Output of a DFT surrogate

compound, symmetry, system, functional, remark, ionization potential [eV]
(001) monoclinic SrPr4O7 surface, "C2/c, #15", from the bulk band edges, ML-HSE, 4f levels left out, 5.94